Task: estimate the ML-r2SCAN+rVV10 result for monoclinic AgSeO3 in C2/m.
Answer: bulk modulus 38.7 GPa

Q: What does ML-r2SCAN give for monoclinic Cs2Rb6U12IrW3O48 in C2?
A: The bulk modulus is 88 GPa.